compound, symmetry, theory, plasma frequency ω_p [eV]
Mg4RhIr2, "R-3m, no. 166", ML-DFT-r2SCAN, 4.46